Estimates for ideal, clean interfaces

We ran estimated r²SCAN+rVV10 on a hexagonal AlB<sub>2</sub>(10-12)/tetragonal Ni<sub>3</sub>P(110) stack and found that its work of separation is 2.77 J/m^2.
We ran estimated r²SCAN+rVV10 on a cubic TiIr<sub>3</sub>(111)/hexagonal SrAg<sub>5</sub>(0001) stack and found that its work of separation is 3.05 J/m^2.
When Fm-3m Ag(110) on P6422 TaSi2(0001) is calculated with estimated r²SCAN+rVV10, the work of separation is 2.3 J/m^2.
We ran estimated r²SCAN+rVV10 on I4/mmm TiAl3(101) on F-43m AlSb(110) (remark: this method failed a lab check: work of separation) and found that its work of separation is 1.89 J/m^2.
When Fm-3m Au(110) on R3m KNO3(11-20) is calculated with estimated r²SCAN+rVV10 (remark: this method failed a lab check: work of separation), the work of separation is 0.46 J/m^2.
We ran estimated r²SCAN+rVV10 on Fm-3m GdSb(100) on Pm-3m KHgF3(100) (remark: this method failed a lab check: work of separation) and found that its work of separation is 3.47 J/m^2.
When a rhombohedral B<sub>6</sub>As(10-11)/orthorhombic Ca<sub>3</sub>VN<sub>3</sub>(010) stack is calculated with estimated r²SCAN+rVV10, the work of separation is 1.1 J/m^2.
We ran estimated r²SCAN+rVV10 on a CsCl-type TmTl(100)/hexagonal NiSb(10-10) stack and found that its work of separation is 2.55 J/m^2.
When a rhombohedral RbErO<sub>2</sub>(0001)/rhombohedral Ba<sub>2</sub>NF(0001) stack is calculated with estimated r²SCAN+rVV10, the work of separation is 0.17 J/m^2.
When a cubic Cu<sub>3</sub>NbS<sub>4</sub>(100)/rock-salt MgO(100) stack is calculated with estimated r²SCAN+rVV10, the work of separation is 0.67 J/m^2.
We ran estimated r²SCAN+rVV10 on R-3m Sb(0001) on Pnnm Bi2O2S(110) (remark: this method failed a lab check: work of separation) and found that its work of separation is 0.29 J/m^2.
When a hexagonal Ti<sub>2</sub>AlC(0001)/fcc Al(111) stack is calculated with estimated r²SCAN+rVV10, the work of separation is 3.63 J/m^2.
We ran estimated r²SCAN+rVV10 on Fd-3m Ge(100) on F-43m NbFeSb(110) and found that its work of separation is 2.63 J/m^2.
When a bcc Cs(100)/monoclinic Pt<sub>6</sub>Si<sub>5</sub>(001) stack is calculated with estimated r²SCAN+rVV10, the work of separation is 1.04 J/m^2.
We ran estimated r²SCAN+rVV10 on the CuZn(110)/SrO(110) (rock salt structure) interface (remark: this method failed a lab check: a work of adhesion's change between two substrates) and found that its work of separation is 1.32 J/m^2.
We ran estimated r²SCAN+rVV10 on NiAl(110) on Sr-ended SrVO3(001) (cubic perovskite structure) (remark: this method has passed no lab check, and failed one on pairs that react) and found that its work of separation is 1.01 J/m^2.